Surrogate-model predictions for real and hypothetical materials (not simulated directly)

With ML-r²SCAN+rVV10, we obtain for the rhombohedral gallium fluoride (10-14)/orthorhombic Ca3AsN(100) interface (remark: this method failed a lab check) a separation work of 2.11 J/m^2.
With ML-r²SCAN+rVV10, we obtain for the hexagonal Zr3Al3C5(0001)/cubic yttrium phosphide (100) interface (remark: this method failed a lab check) a separation work of 1.65 J/m^2.
With ML-r²SCAN+rVV10, we obtain for the tetragonal barium peroxide (110)/rhombohedral KHoS2(0001) interface (remark: this method failed a lab check) a separation work of 0.46 J/m^2.
With ML-r²SCAN+rVV10, we obtain for the tetragonal InGaP2(100) [zincblende (110)]/orthorhombic nickel monosilicide (001) interface (remark: this method failed a lab check) a separation work of 1.77 J/m^2.